Estimated by a model fitted to DFT

With ML-r²SCAN+rVV10, we obtain for the rocksaline MgMoN2 (0001)/olivine-type Ca2GeO4 (010) interface an interfacial work of separation of 2.2 J m-2. Calculations on the hexagonal YB2 (10-10)/WC-type ZrTe (10-10) interface with ML-r²SCAN+rVV10 yield an interfacial work of separation of 1.7 J m-2. Calculations on Fd-3m Bi2Ru2O7(111) on Fm-3m LiCl(100) with ML-r²SCAN+rVV10 (remark: this method failed a lab check: work of separation) yield an interfacial work of separation of 0.4 J m-2. Calculations on the fluorite-type NiSi2 (110)/C49 ZrSi2 (021) interface with ML-r²SCAN+rVV10 yield an interfacial work of separation of 2.1 J m-2. With ML-r²SCAN+rVV10, we obtain for P-62m Pd2Ge(11-21) on R-3m LiCoO2(0001) (remark: this method failed a lab check: work of separation) an interfacial work of separation of 1 J m-2. Calculations on the bcc Nb (111)/orthorhombic ZrPtGe (001) interface with ML-r²SCAN+rVV10 yield an interfacial work of separation of 4.5 J m-2. Calculations on P63/mmc Cd(0001) on Pm-3m LaMg(111) with ML-r²SCAN+rVV10 yield an interfacial work of separation of 1.8 J m-2. Calculations on the hexagonal Zn (0001)/cubic Ir (110) interface with ML-r²SCAN+rVV10 yield an interfacial work of separation of 4.1 J m-2. With ML-r²SCAN+rVV10, we obtain for the fcc Pb (100)/orthorhombic HfSi2 (001) interface an interfacial work of separation of 1.3 J m-2. Calculations on the orthorhombic Sr2Nb2O7 (010)/hexagonal WSe2 (0001) interface with ML-r²SCAN+rVV10 yield an interfacial work of separation of 0.3 J m-2. Calculations on the SiC (110) (F-43m)/cubic Ar (111) interface with ML-r²SCAN+rVV10 yield an interfacial work of separation of 0.2 J m-2. With ML-r²SCAN+rVV10, we obtain for the fcc Au (110)/cubic InAs (100) interface (remark: this method failed a lab check: work of separation) an interfacial work of separation of 1.5 J m-2. With ML-r²SCAN+rVV10, we obtain for the rock-salt ThP (100)/tetragonal TiGa3 (001) interface an interfacial work of separation of 2 J m-2. With ML-r²SCAN+rVV10, we obtain for the tetragonal Ti5Si4 (001)/orthorhombic VB (010) interface an interfacial work of separation of 4.8 J m-2. Calculations on Pnma NiSi(111) on I4/m Nb5Te4(100) with ML-r²SCAN+rVV10 yield an interfacial work of separation of 0.9 J m-2. Calculations on the orthorhombic Pd7Se4 (010)/cubic MgPd (110) interface with ML-r²SCAN+rVV10 yield an interfacial work of separation of 2.1 J m-2. Calculations on the B2 HoRh (110)/trigonal Co2AlSi2 (11-20) interface with ML-r²SCAN+rVV10 yield an interfacial work of separation of 3.4 J m-2. With ML-r²SCAN+rVV10, we obtain for the tetragonal NbP (001)/hexagonal Nb2AlC (10-10) interface an interfacial work of separation of 3 J m-2. Calculations on the cubic ScSe (100)/L12 HfIr3 (100) interface with ML-r²SCAN+rVV10 yield an interfacial work of separation of 3.4 J m-2. With ML-r²SCAN+rVV10, we obtain for the cubic InP (111)B/rhombohedral Bi2Se3 (0001) interface an interfacial work of separation of 0.2 J m-2. Calculations on the hexagonal Ti (0001)/γ′-Cu3Al (100) interface with ML-r²SCAN+rVV10 yield an interfacial work of separation of 3.9 J m-2. With ML-r²SCAN+rVV10, we obtain for the tetragonal ZrAl3 (001)/cubic LaPt2 (100) interface an interfacial work of separation of 3.5 J m-2. Calculations on Pnnm FeAs2(010) on Pnma NaMgF3(010) with ML-r²SCAN+rVV10 yield an interfacial work of separation of 0.5 J m-2. With ML-r²SCAN+rVV10, we obtain for Pm-3m Po(100) on Cmc21 MoP2(010) an interfacial work of separation of 0.8 J m-2.